Lu₂SnO₅ (space group No. 15) by ML-r²SCAN -> 11 component of the elastic stiffness tensor in Voigt notation 261 GPa
Hf₁₂Mo₂Pd₂RuPt (space group No. 139) by ML-r²SCAN -> 11 component of the elastic stiffness tensor in Voigt notation 235 GPa
Ni5Ga3Ge2 (space group Cmcm) by ML-r²SCAN -> 11 component of the elastic stiffness tensor in Voigt notation 258 GPa
Ti₄GaB₆ (space group No. 187) by ML-r²SCAN -> 11 component of the elastic stiffness tensor in Voigt notation 533 GPa
PdP₃O₉ (space group No. 2) by ML-r²SCAN -> 11 component of the elastic stiffness tensor in Voigt notation 82 GPa
CrNiGe (space group No. 189) by ML-r²SCAN -> 11 component of the elastic stiffness tensor in Voigt notation 235 GPa
CeRuSi₃ (space group No. 107) by ML-r²SCAN -> 11 component of the elastic stiffness tensor in Voigt notation 204 GPa
La₄Ti₈Te₂N₉ (space group No. 166) by ML-r²SCAN -> 11 component of the elastic stiffness tensor in Voigt notation 277 GPa
V₄Nb₄Cr (space group No. 139) by ML-r²SCAN -> 11 component of the elastic stiffness tensor in Voigt notation 232 GPa
Hf3RhPd2 (space group P4/mmm) by ML-r²SCAN -> 11 component of the elastic stiffness tensor in Voigt notation 192 GPa
Ba2YAg2 (space group P4/mbm) by ML-r²SCAN -> 11 component of the elastic stiffness tensor in Voigt notation 39 GPa
Mg₄ZrPd₁₅ (space group No. 142) by ML-r²SCAN -> 11 component of the elastic stiffness tensor in Voigt notation 184 GPa
RbMnP (space group No. 32) by ML-r²SCAN+rVV10 -> 11 component of the elastic stiffness tensor in Voigt notation 76 GPa
CaScNi₂ (space group No. 38) by ML-r²SCAN -> 11 component of the elastic stiffness tensor in Voigt notation 102 GPa
CoO₃ (space group No. 12) by ML-r²SCAN+U+rVV10 -> 11 component of the elastic stiffness tensor in Voigt notation 204 GPa
Ca₂SnAl (space group No. 11) by ML-r²SCAN -> 11 component of the elastic stiffness tensor in Voigt notation 81 GPa
W₂₃Ir₆ (space group No. 225) by ML-r²SCAN -> 11 component of the elastic stiffness tensor in Voigt notation 555 GPa
BaMgZnB₂ (space group No. 119) by ML-r²SCAN -> 11 component of the elastic stiffness tensor in Voigt notation 111 GPa
TiAl4Ir5 (space group P4/mmm) by ML-r²SCAN -> 11 component of the elastic stiffness tensor in Voigt notation 439 GPa
MgPd₆Ga (space group No. 187) by ML-r²SCAN -> 11 component of the elastic stiffness tensor in Voigt notation 207 GPa
IrPtZn₂ (space group No. 139) by ML-r²SCAN -> 11 component of the elastic stiffness tensor in Voigt notation 298 GPa
Tl₂CuS₄ (space group No. 11) by ML-r²SCAN -> 11 component of the elastic stiffness tensor in Voigt notation 46 GPa
Ho₆MgGe₂Se₁₄ (space group No. 143) by ML-r²SCAN -> 11 component of the elastic stiffness tensor in Voigt notation 101 GPa
Mn2BiTe8Pd16 (space group P4/mmm) by ML-r²SCAN -> 11 component of the elastic stiffness tensor in Voigt notation 139 GPa
Nd₃CuGeS₇ (space group No. 173) by ML-r²SCAN -> 11 component of the elastic stiffness tensor in Voigt notation 126 GPa
SeP₄Te₂ (space group No. 62) by ML-r²SCAN+rVV10 -> 11 component of the elastic stiffness tensor in Voigt notation 33 GPa
Be₄Cu₂O₇ (space group No. 14) by ML-r²SCAN -> 11 component of the elastic stiffness tensor in Voigt notation 317 GPa
Au16H20NiN4O6 (space group P-1) by ML-r²SCAN+rVV10 -> 11 component of the elastic stiffness tensor in Voigt notation 76 GPa
Ti2CSe (space group R-3m) by ML-r²SCAN -> 11 component of the elastic stiffness tensor in Voigt notation 321 GPa
Nd₃Pd₄Ge₄ (space group No. 71) by ML-r²SCAN -> 11 component of the elastic stiffness tensor in Voigt notation 163 GPa
Si₂Mo₁₈Pd₂₁Pt₁₅ (space group No. 47) by ML-r²SCAN -> 11 component of the elastic stiffness tensor in Voigt notation 388 GPa
Ag₇AlZn₁₂ (space group No. 148) by ML-r²SCAN -> 11 component of the elastic stiffness tensor in Voigt notation 153 GPa